Properties predicted by machine learning for known or invented materials (not calculations):

When 1L ZrNCl on a PtTe electrode is calculated with ML-r²SCAN+rVV10 with HSE06 band edges (remark: this method failed a lab check), the electron barrier is 0.29 eV.
When monolayer BiOI on IrO2(110) is calculated with ML-r²SCAN+rVV10 with HSE06 band edges (remark: this method failed a lab check), the electron barrier is 0.02 eV.
When 1L ZrSe₃ on a Cu (111) electrode is calculated with ML-r²SCAN+rVV10 with HSE06 band edges (remark: this method failed a lab check), the electron barrier is 0.25 eV.
When 1L Bi₂Se₃ on a Ca₂N electrode is calculated with ML-r²SCAN+rVV10 with HSE06 band edges (remark: this method failed a lab check), the electron barrier is -0.71 eV.
When 1L GaS on a 1T-TaSe₂ electrode is calculated with ML-r²SCAN+rVV10 with HSE06 band edges (remark: this method failed a lab check), the electron barrier is 1.41 eV.
We ran ML-r²SCAN+rVV10 with HSE06 band edges on monolayer h-BN on MoSi2(110) (remark: this method failed a lab check) and found that its electron barrier is 2.61 eV.
We ran ML-r²SCAN+rVV10 with HSE06 band edges on 1L BiOBr on a Sb (0001) electrode (remark: this method failed a lab check) and found that its electron barrier is -0.19 eV.
When 1L ZrSe₂ on a TaC (100) electrode is calculated with ML-r²SCAN+rVV10 with HSE06 band edges (remark: this method failed a lab check), the electron barrier is 0.23 eV.
When 1L HfSe₂ on a RuAl (110) electrode is calculated with ML-r²SCAN+rVV10 with HSE06 band edges (remark: this method failed a lab check), the electron barrier is 0.29 eV.
We ran ML-r²SCAN+rVV10 with HSE06 band edges on 1L PtS₂ on an Y (0001) electrode (remark: this method failed a lab check) and found that its electron barrier is 1.57 eV.
When 1L WSSe (S side down) on a Td-WTe₂ electrode is calculated with ML-r²SCAN+rVV10 with HSE06 band edges (remark: this method failed a lab check), the electron barrier is 0.59 eV.
When 1L GeS on a Bi (0001) electrode is calculated with ML-r²SCAN+rVV10 with HSE06 band edges (remark: this method failed a lab check), the electron barrier is 1.06 eV.
When 1L BiOI on an Au (111) electrode is calculated with ML-r²SCAN+rVV10 with HSE06 band edges (remark: this method failed a lab check), the electron barrier is -0.23 eV.
We ran ML-r²SCAN+rVV10 with HSE06 band edges on 1L ZrNCl on a Ti (0001) electrode (remark: this method failed a lab check) and found that its electron barrier is -0.23 eV.
When monolayer PtS2 on MoSi2(110) is calculated with ML-r²SCAN+rVV10 with HSE06 band edges (remark: this method failed a lab check), the electron barrier is 1.01 eV.
We ran ML-r²SCAN+rVV10 with HSE06 band edges on 1L MoTe₂ on a Bi (0001) electrode (remark: this method failed a lab check) and found that its electron barrier is 0.30 eV.
We ran ML-r²SCAN+rVV10 with HSE06 band edges on 1L antimonene on an Ir (100) electrode (remark: this method failed a lab check) and found that its electron barrier is 1.00 eV.
When 1L GaSe on a Sn (100) electrode is calculated with ML-r²SCAN+rVV10 with HSE06 band edges (remark: this method failed a lab check), the electron barrier is 0.86 eV.
We ran ML-r²SCAN+rVV10 with HSE06 band edges on monolayer SnS on TaC(100) (remark: this method failed a lab check) and found that its electron barrier is 0.54 eV.
We ran ML-r²SCAN+rVV10 with HSE06 band edges on monolayer GaSe on Ru(11-20) (remark: this method failed a lab check) and found that its electron barrier is 1.04 eV.
When monolayer TiS3 on TaS2 is calculated with ML-r²SCAN+rVV10 with HSE06 band edges (remark: this method failed a lab check), the electron barrier is 0.95 eV.
We ran ML-r²SCAN+rVV10 with HSE06 band edges on 1L SnO on a graphite electrode (remark: this method failed a lab check) and found that its electron barrier is 2.38 eV.
When 1L TiS₃ on an Al (100) electrode is calculated with ML-r²SCAN+rVV10 with HSE06 band edges (remark: this method failed a lab check), the electron barrier is 0.10 eV.
When monolayer h-BN on Ru(10-10) is calculated with ML-r²SCAN+rVV10 with HSE06 band edges (remark: this method failed a lab check), the electron barrier is 2.38 eV.
When 1L WSSe (Se side down) on an Ag (111) electrode is calculated with ML-r²SCAN+rVV10 with HSE06 band edges (remark: this method failed a lab check), the electron barrier is 0.70 eV.
We ran ML-r²SCAN+rVV10 with HSE06 band edges on 1L MoSe₂ on an AuIn₂ (111) electrode (remark: this method failed a lab check) and found that its electron barrier is 0.61 eV.
We ran ML-r²SCAN+rVV10 with HSE06 band edges on 1L PbI₂ on an AuIn₂ (111) electrode (remark: this method failed a lab check) and found that its electron barrier is -0.10 eV.
When 1L PtS₂ on an Ir (100) electrode is calculated with ML-r²SCAN+rVV10 with HSE06 band edges (remark: this method failed a lab check), the electron barrier is 1.27 eV.
We ran ML-r²SCAN+rVV10 with HSE06 band edges on 1L PbI₂ on an In (001) electrode (remark: this method failed a lab check) and found that its electron barrier is -0.20 eV.
We ran ML-r²SCAN+rVV10 with HSE06 band edges on monolayer antimonene on Pd(111) (remark: this method failed a lab check) and found that its electron barrier is 1.01 eV.
We ran ML-r²SCAN+rVV10 with HSE06 band edges on 1L h-BN on a NiTe₂ electrode (remark: this method failed a lab check) and found that its electron barrier is 3.41 eV.